- amorphous Hf63Al34Fe3 oxide: ML-DFT-r2SCAN (remark: a learned potential made the glass) dielectric constant κ (static) 15.8
- (GeO2)0.851(Al2O3)0.098(Ga2O3)0.052 glass: ML-DFT-r2SCAN (remark: a learned potential made the glass) dielectric constant κ (static) 6.71
- Si0.66B0.34O1.264N0.377 glass: ML-DFT-r2SCAN (remark: a learned potential made the glass) dielectric constant κ (static) 4.35
- amorphous Si55Ta45 oxide: ML-DFT-r2SCAN (remark: a learned potential made the glass) dielectric constant κ (static) 8.3
- amorphous Y46H42Al12 at 1.806 g/cm³: ML-DFT-r2SCAN (remark: a learned potential made the glass) dielectric constant κ (static) 14.1
- (SiO2)0.769(Y2O3)0.099(GeO2)0.132 glass: ML-DFT-r2SCAN (remark: a learned potential made the glass) dielectric constant κ (static) 6.09
- amorphous Ta59Y33Si5La3 oxynitride with 39% N: ML-DFT-r2SCAN (remark: a learned potential made the glass) dielectric constant κ (static) 22.3
- (SiO2)0.924(ZrO2)0.061(Al2O3)0.015 glass: ML-DFT-r2SCAN (remark: a learned potential made the glass) dielectric constant κ (static) 4.21
- (SnO2)0.43(ZnO)0.41(WO3)0.16 glass: ML-DFT-r2SCAN (remark: a learned potential made the glass) dielectric constant κ (static) 14.9
- amorphous Si73N27 oxynitride with 29% N: ML-DFT-r2SCAN (remark: a learned potential made the glass) dielectric constant κ (static) 6.22
- Zn20Si10P10Se60 glass (at.%): ML-DFT-r2SCAN (remark: a learned potential made the glass) dielectric constant κ (static) 9.4
- amorphous Sn51In27Ni22 oxide: ML-DFT-r2SCAN (remark: a learned potential made the glass) dielectric constant κ (static) 15.0
- (B2O3)0.323(Al2O3)0.252(SiO2)0.425 glass: ML-DFT-r2SCAN (remark: a learned potential made the glass) dielectric constant κ (static) 4.62
- (GeO2)0.52(SnO2)0.25(MgO)0.13(ZnO)0.1 glass: ML-DFT-r2SCAN (remark: a learned potential made the glass) dielectric constant κ (static) 10.3
- (B2O3)0.43(Al2O3)0.35(Y2O3)0.22 glass: ML-DFT-r2SCAN (remark: a learned potential made the glass) dielectric constant κ (static) 8.6
- (MgO)0.795(Al2O3)0.205 glass: ML-DFT-r2SCAN (remark: a learned potential made the glass) dielectric constant κ (static) 9.4
- (In2O3)0.617(Ga2O3)0.252(SiO2)0.131 glass: ML-DFT-r2SCAN (remark: a learned potential made the glass) dielectric constant κ (static) 14.1
- (Bi2O3)0.59(Ta2O5)0.41 glass: ML-DFT-r2SCAN (remark: a learned potential made the glass) dielectric constant κ (static) 26.4
- (SiO2)0.494(HfO2)0.356(B2O3)0.149 glass: ML-DFT-r2SCAN (remark: a learned potential made the glass) dielectric constant κ (static) 6.79
- Ta37Te27Se36 glass (at.%): ML-DFT-r2SCAN (remark: a learned potential made the glass) dielectric constant κ (static) 18.6
- (TiO2)0.895(Al2O3)0.105 glass: ML-DFT-r2SCAN (remark: a learned potential made the glass) dielectric constant κ (static) 25.8
- Ge25Sb57Se18 glass (at.%): ML-DFT-r2SCAN (remark: a learned potential made the glass) dielectric constant κ (static) 35.4
- amorphous Si76B10Al8Mg6 oxide: ML-DFT-r2SCAN (remark: a learned potential made the glass) dielectric constant κ (static) 4.22
- Ge31Si29S40 glass (at.%): ML-DFT-r2SCAN (remark: a learned potential made the glass) dielectric constant κ (static) 11.3
- amorphous Au62Al27Ta11 oxide: ML-DFT-r2SCAN (remark: a learned potential made the glass) dielectric constant κ (static) 13.0
- Ge12Te52S36 glass (at.%): ML-DFT-r2SCAN (remark: a learned potential made the glass) dielectric constant κ (static) 19.7
- As21Sb18Se61 glass (at.%): ML-DFT-r2SCAN (remark: a learned potential made the glass) dielectric constant κ (static) 17.2
- amorphous Y53Si30Al17 oxide: ML-DFT-r2SCAN (remark: a learned potential made the glass) dielectric constant κ (static) 12.2
- (Al2O3)0.481(SrO)0.326(ZrO2)0.193 glass: ML-DFT-r2SCAN (remark: a learned potential made the glass) dielectric constant κ (static) 10.8
- Si0.38B0.37Al0.15Ba0.1O0.998N0.428 glass: ML-DFT-r2SCAN (remark: a learned potential made the glass) dielectric constant κ (static) 6.53
- (P2O5)0.869(SiO2)0.131 glass: ML-DFT-r2SCAN (remark: a learned potential made the glass) dielectric constant κ (static) 5.18
- amorphous Sr54In46 oxide: ML-DFT-r2SCAN (remark: a learned potential made the glass) dielectric constant κ (static) 14.0